Estimates from a network trained on simulations:

crystal  symmetry  system  theory  remark  result
FrRb(ClO$_{4}$)$_{2}$  R$\bar{3}$m, rhombohedral  -  ML-r2SCAN shifted to the HSE06 gap  -  direct absorption at 589 nm 0.0 per μm
Al$_{4}$VO$_{7}$  Cmcm, orthorhombic  -  ML-r2SCAN+U  -  vibrational free energy (298 K) 70 meV/atom
MnRhAlGa  F$\bar{4}$3m, cubic  -  ML-DFT-r2SCAN  -  interband ε2 (2 eV) 11.8
SrZr$_{4}$(AsO$_{4}$)$_{6}$  R$\bar{3}$, rhombohedral  Li$_{Sr}$ center, in the growth that favours it most  ML-r2SCAN with HSE06 band edges  further charges may be stable  formation energy with Fermi level at valence band top (charge -1) 3.28 eV